Estimates, from a fitted model

For each compound: ML-estimated indentation hardness [GPa]; ML-estimated formation energy [eV per atom]; ML-estimated thermal conductivity [W/m·K]
AlSe3 is 1.14 -0.67 1.63
WNiC2 is 16.1 -0.03 24.6
Ga6NiP10 (P-31m) is 8.0 -0.40 6.3
Mn2Ho2CoIrSi2 is 7.5 -0.69 4.00
SiMo2 is 12.4 -0.37 19.6
Zr3SiC2 is 5.5 -1.0 27.8
Rb2Dy4Cu4S9 is 2.98 -1.6 1.20
Zr5SiEr2 is 4.70 -0.41 2.39
MnSiNi2 is 3.95 -0.44 27.5
TaTiC2 (Fm-3m) is 29.4 -0.9 41.8
BrO7Rb3W2 is 1.57 -2.3 1.02
Nb0.3Co2.7 (P63/mmc) is 5.8 -0.09 29.2
KH5C5 (Pnma) is 1.31 -0.04 2.40
Eu3Pt4Si6 is 7.0 -1.0 9.8
ScFe5 is 4.66 -0.12 23.6
Cr2GaC2 is 6.7 -0.11 9.8